Formula, Functional, Remark, n-SBH [eV]
Ca (110) on B6O (10-11), ML-r²SCAN+rVV10 with HSE06 band edges, this method failed a lab check, 0.91